Estimates for ideal, clean interfaces

| formula | theory | remark | work of separation W_sep [J m-2] |
|---|---|---|---|
| Pm-3m PrMg(100) on P41212 SiO2(001) | ML-r2SCAN+rVV10 | this method failed a lab check: work of separation | 2.85 |
| R-3 Y6WO12(11-20) on Fm-3m SrS(100) | ML-r2SCAN+rVV10 | - | 0.88 |
| YMg(110)/Bi4Se3(0001) junction | ML-r2SCAN+rVV10 | - | 2.34 |
| Ti2AlN(0001)/lithium arsenide (10-10) junction | ML-r2SCAN+rVV10 | this method failed a lab check: work of separation | 1.84 |